To the reader: each result here is what a machine-learned model estimates the named functional would give, not a calculation or measurement. Some random noise has been added.

The ML-r²SCAN+rVV10 data give the relaxed work of separation (impurity left on the energetically preferred surface) for a layer of NiAl(110) on a substrate of LaScO3(100) with 7.7 atoms of S per square nanometre sandwiched between them (remark: this method failed a lab check: a work of adhesion's change between two substrates) as about 0.88 J m⁻².
The ML-r²SCAN number for the relaxed separation work of Sn(100) in contact with tetragonal zirconia-type ZrO2(001) across an interface containing Ti at a dose of 1.1e15 cm^-2 (remark: not checked against measurements) is 2.06 J m⁻².
In this work, the binding energy for neutral pair from neutral constituents (isolated defects minus complex) for the O–Pd complex (O$_{i}$–Pd$_{i}$) in α-germanium at the ML-HSE06 level is -0.1 eV.
Result for one In atom in place of a host Si atom at the interface that SiGe(001) forms with Yb (remark: an idealized interface), ML-r²SCAN level, interface segregation energy (referenced to the dopant inside the semiconductor, negative if the best interface site attracts it): about -2.0 eV.
The table lists the ML-r²SCAN segregation energy per atom (most stable interface position minus a position inside the semiconductor) for interstitial Cl at the interface of Zn (hcp) on Si(110) (remark: an idealized interface) as -1.89 eV.
At the ML-HSE06 level, the binding energy (positive if they attract) (between neutral defects) for a vacancy of O next to interstitial Ni in rutile GeO2 (P42/mnm) is 2.96 eV.
The ML-HSE06 result for the binding energy of the complex (neutral pair from neutral constituents, > 0 is attractive) of Ag on Si's site next to La on Si's site in zinc-blende SiGe (F-43m, an ordered alloy) is 1.03 eV.
This section concerns a vacancy of As next to Cd on Ga's site in CuAu-I ordered InGaAs2 (P-4m2, an ordered alloy), whose binding energy (positive if they attract) (between neutral defects) in ML-HSE06 is about 1.6 eV.
